Predictions of a model fitted to DFT for known or invented materials (not simulated directly)

| Crystal | Space group | System | Functional | IP [eV] |
|---|---|---|---|---|
| Ca₃S₆W(213̄4) surface | #148 | - | ML-r2SCAN+rVV10 | 5.10 |
| Ca3CdS4 | P-43m | (100) surface | ML-DFT-r2SCAN | 5.23 |
| As₆Ga₆In₄S₃Te₃(010) surface | #1 | - | ML-DFT-r2SCAN | 5.51 |
| Ba₂Hf₃Se₈(100) surface | #198 | - | ML-r2SCAN+rVV10 | 5.26 |